double-layer TaRe4 | ML-r²SCAN+rVV10 (remark: this method failed a lab check) | work of separation: 0.403 J/m²
MgTiN2 [Pnma, No. 62], T = 300 K | ML-r²SCAN | isotopically pure lattice thermal conductivity: 19.5 W/(m K)
MgGeTe3 [C2221, No. 20] | ML-G0W0 with spin-orbit coupling | predicted band gap: 1.50 eV
interface of β-Al0.75In0.25GaO3 with β-Al0.5In0.5GaO3 grown on β-Ga2O3(001) | an ML model of a dielectric-dependent hybrid + SOC (remark: this method failed a lab check) | electron barrier from the first layer into the second: -0.47 eV
solid solution of hydrogen in copper at a temperature of 750 K | ML-r²SCAN | free energy of segregation to grain boundaries: -0.20 eV
IrVXeF12 [Cc] | ML-r²SCAN+rVV10 | formation energy: -1.94 eV per atom
Zr2Mn3 [Cmce, No. 64] | ML-r²SCAN | plasma frequency: 1.86 eV
largely disordered Sc3V on amorphous HfO2 with 2 O/nm² between them | ML-r²SCAN (remark: a learned potential made the glass) | unrelaxed work of separation: 4.41 J/m²